Q: What does ML-DFT (r2SCAN) give for amorphous Si74Al16P10 oxide (remark: a learned potential made the glass)?
A: The static dielectric constant is 4.1.

Q: What does ML-DFT (r2SCAN) give for melt-quenched amorphous Ta11.3B10.6Si7.1Ba6.4O64.7 (remark: a learned potential made the glass)?
A: The static dielectric constant is 10.

Task: estimate the ML-DFT (r2SCAN) result for melt-quenched amorphous Al16.6Mg12.9Si10.9O59.6 (remark: a learned potential made the glass).
Answer: static dielectric constant 8

Task: estimate the ML-DFT (r2SCAN) result for melt-quenched amorphous Zn22.4Ge11.4In8.4O57.8 (remark: a learned potential made the glass).
Answer: static dielectric constant 12